ML estimates for possibly hypothetical materials (not simulated directly):

RhSeF (C2/m) by ML-r²SCAN+rVV10 -> average electron effective mass 0.71 m0